# Surrogate-model predictions for known or invented materials

| crystal | space group | case | theory | remark | result |
|---|---|---|---|---|---|
| (Bi,Ag)Ox-inserted amorphous SiO2/HfO2 (inserted cations: 75% Bi, 25% Ag) | - | - | ML-DFT-r2SCAN | a learned potential made the glass; this method failed a lab check; the HfO2 is largely crystalline | threshold shift -0.837 V |
| tetragonal ordered CaMg0.5Hg0.5S2 | I-42m | - | an ML model of an optimally tuned hybrid with spin-orbit coupling | - | estimated band gap 3.61 eV |
| melt-quenched amorphous Zr0.64Y0.15W0.12Mg0.09Ox | - | - | ML-r2SCAN+rVV10 | a learned potential made the glass | Young's modulus 119 GPa |
| crystalline Mo3TiN4/amorphous HfSiO4 gate stack, with 4.5 interfacial O atoms per nm² | - | - | ML-DFT-r2SCAN | a learned potential made the glass; this method failed a lab check | effective work function 5.48 eV |
| orthopyroxene MgGeO3 | - | substitutional C on the O site, growth conditions giving the lowest defect formation energy | ML-r2SCAN with HSE06 band edges | further charges may be stable | formation energy with Fermi level in mid gap 4.56 eV |
| monoclinic Zr8Sb | C2/c | - | ML-r2SCAN, quasi-harmonic to first order | - | mean linear thermal expansion at 300 K by r2SCAN 8.2 10⁻⁶/K |
| Ac2H2TeS | P-3m1 | (0001) surface | ML-r2SCAN+rVV10 | - | ionization potential 5.68 eV |
| monoclinic ZnSi2O5 | Pc | neutral vacant O site, in the oxygen-rich limit | ML-DFT-r2SCAN | - | defect formation energy 5.06 eV |
| amorphous Sn0.7Nb0.3O2.15/AlGaAs2 heterojunction | - | - | ML-r2SCAN with hybrid band edges | a learned potential made the glass; this method failed a lab check | electron barrier -0.88 eV |
| KAlHfSiN4 | P21/m | - | ML-r2SCAN+rVV10 | - | estimated band gap 2.25 eV |
| monoclinic DyRuBeSi | P21/m | - | ML-r2SCAN, quasi-harmonic to first order | - | mean linear thermal expansion at 300 K by r2SCAN 8.3 10⁻⁶/K |
| melt-quenched amorphous La0.65Si0.24Y0.11Ox | - | - | an ML model of a learned potential | - | density 5.37 g/cm³ |
| YTa2Sc6 | P-3m1 | - | ML-DFT-r2SCAN | - | plasma frequency 2.25 eV |
| ZnRh2O4(110) (Fd-3m)/Sc2Se3(001) (Fddd) heterostructure | - | - | ML-r2SCAN+rVV10 with HSE06 band edges | - | valence offset (film less substrate) -0.86 eV |
| SrTiO3–NaTaxSb1−xO3 (x = 0.5) heterointerface on NdGaO3(001) | - | - | an ML model of a dielectric-dependent hybrid+SOC | this method failed a lab check | electron barrier from the first layer into the second 0.97 eV |
| hexagonal La | P6/mmm | isolated Mn solute atom | ML-DFT-r2SCAN | - | heat of solution from its element 0.58 eV |